Machine-learning estimates, not calculations

With ML-estimated r²SCAN+rVV10, we obtain for P-6m2 TaN(10-11)/R-3m PdCoO2(0001) a work of separation W_sep of 5.88 J/m^2.
Calculations on a Re(0001)/ZrO2-terminated BaZrO3(001) (cubic perovskite structure) stack with ML-estimated r²SCAN+rVV10 (remark: this method failed a lab check: a work of adhesion's change between two substrates) yield a work of separation W_sep of 1.42 J/m^2.
Calculations on Pmmn RuB2(100)/I4/mmm Pt2Si(101) with ML-estimated r²SCAN+rVV10 yield a work of separation W_sep of 3.13 J/m^2.
With ML-estimated r²SCAN+rVV10, we obtain for Cmcm FeAl6(111)/Pm-3n V3Sb(100) a work of separation W_sep of 3.62 J/m^2.
With ML-estimated r²SCAN+rVV10, we obtain for Cc Cu2GeS3(010)/P2/c ScNbO4(110) a work of separation W_sep of 0.92 J/m^2.
Calculations on R-3m RbHoS2(10-14)/Fm-3m SnTe(111) with ML-estimated r²SCAN+rVV10 yield a work of separation W_sep of 0.45 J/m^2.
Calculations on P-6m2 TaN(10-10)/Cmc21 Al4CO4(010) with ML-estimated r²SCAN+rVV10 (remark: this method failed a lab check: work of separation) yield a work of separation W_sep of 1.26 J/m^2.
With ML-estimated r²SCAN+rVV10, we obtain for a Ca(001)/B2O3(01−11) (trigonal boria structure) stack (remark: this method failed a lab check: a work of adhesion's change between two substrates) a work of separation W_sep of 0.79 J/m^2.
Calculations on Pnma PdSi(101)/P-421m AgYTe2(101) with ML-estimated r²SCAN+rVV10 (remark: this method failed a lab check: work of separation) yield a work of separation W_sep of 1.35 J/m^2.
Calculations on P-3m1 Ag2F(01-11)/Pnma P2O5(100) with ML-estimated r²SCAN+rVV10 (remark: this method failed a lab check: work of separation) yield a work of separation W_sep of 0.27 J/m^2.
With ML-estimated r²SCAN+rVV10, we obtain for 4H SiC(10-10) on Pmc21 ScAlN2(100) [wurtzite (11-20)] a work of separation W_sep of 2.85 J/m^2.
With ML-estimated r²SCAN+rVV10, we obtain for I4/mmm MoSi2(001) on P-3m1 SiTe2(0001) a work of separation W_sep of 1.08 J/m^2.
With ML-estimated r²SCAN+rVV10, we obtain for Pm-3m Sc3InN(100) on P63cm GdInO3(10-10) (remark: this method failed a lab check: work of separation) a work of separation W_sep of 3.25 J/m^2.
Calculations on I4/mmm MoSi2(001) on Fm-3m ThN(100) with ML-estimated r²SCAN+rVV10 yield a work of separation W_sep of 2.5 J/m^2.
With ML-estimated r²SCAN+rVV10, we obtain for Im-3m Ta(110) on Fm-3m ThP(100) a work of separation W_sep of 2.74 J/m^2.
With ML-estimated r²SCAN+rVV10, we obtain for Pnma PdGe(101)/P-62m CaAgAs(10-10) (remark: this method failed a lab check: work of separation) a work of separation W_sep of 1.77 J/m^2.
Calculations on I4/mmm Mn2Au(001)/P63/mmc Ru(0001) with ML-estimated r²SCAN+rVV10 yield a work of separation W_sep of 3.98 J/m^2.
With ML-estimated r²SCAN+rVV10, we obtain for Amm2 BaTiO3(100)/P-4m2 InGaSb2(001) [zincblende (100)] a work of separation W_sep of 0.77 J/m^2.
With ML-estimated r²SCAN+rVV10, we obtain for Pm-3m RuAl(100)/P63/mmc Ti2AlC(0001) a work of separation W_sep of 5.79 J/m^2.
Calculations on Pm-3n V3Si(110)/Pnma PdGe(101) with ML-estimated r²SCAN+rVV10 yield a work of separation W_sep of 4.09 J/m^2.
With ML-estimated r²SCAN+rVV10, we obtain for Pd(111) on BeAl2O4(101) (olivine structure) (remark: this method failed a lab check: a work of adhesion's change between two substrates) a work of separation W_sep of 1.38 J/m^2.
Calculations on Pmc21 AlInN2(010) [wurtzite (10-10)]/R-3 CrBr3(0001) with ML-estimated r²SCAN+rVV10 yield a work of separation W_sep of 0.4 J/m^2.
With ML-estimated r²SCAN+rVV10, we obtain for CuZn(110) on MoN(10−11) (δ-MoN structure) (remark: this method has passed no lab check, and failed one on pairs that react) a work of separation W_sep of 2.91 J/m^2.
Calculations on Pnma NiSi(001)/Fm-3m YSb(100) with ML-estimated r²SCAN+rVV10 yield a work of separation W_sep of 1.56 J/m^2.
Calculations on Fm-3m Pd(110)/Pnma La2TiO5(001) with ML-estimated r²SCAN+rVV10 (remark: this method failed a lab check: work of separation) yield a work of separation W_sep of 1.77 J/m^2.
With ML-estimated r²SCAN+rVV10, we obtain for Fm-3m LaH2(111)/R-3m CuInO2(01-12) (remark: this method failed a lab check: work of separation) a work of separation W_sep of 1.73 J/m^2.
With ML-estimated r²SCAN+rVV10, we obtain for a Zn(0001)/OsO2(110) (rutile structure) stack (remark: this method has passed no lab check, and failed one on pairs that react) a work of separation W_sep of 1.54 J/m^2.
With ML-estimated r²SCAN+rVV10, we obtain for Pm-3m ZrRh3(111)/C2/m Sr2Ru3O10(100) a work of separation W_sep of 2.65 J/m^2.
With ML-estimated r²SCAN+rVV10, we obtain for P63/mmc Tc(10-11)/P6/mmm MgB2(0001) a work of separation W_sep of 6.02 J/m^2.
With ML-estimated r²SCAN+rVV10, we obtain for a Ga(010)/RuB2(110) (ruthenium diboride structure) stack (remark: this method has passed no lab check, and failed one on pairs that react) a work of separation W_sep of 2.44 J/m^2.
Calculations on Pm-3m TmIn3(100) on P4mm PbTiO3(100) with ML-estimated r²SCAN+rVV10 (remark: this method failed a lab check: work of separation) yield a work of separation W_sep of 1.67 J/m^2.
Calculations on Pm-3m ZrRh3(100)/Pm-3m NbRh3(110) with ML-estimated r²SCAN+rVV10 yield a work of separation W_sep of 5.19 J/m^2.